Compound & Symmetry & Method & Predicted band gap [eV] \\
\hline
C$_{11}$H$_{6}$ClO$_{3}$Sc & P$\bar{1}$, no. 2 & ML-r2SCAN+rVV10 & 2.94 \\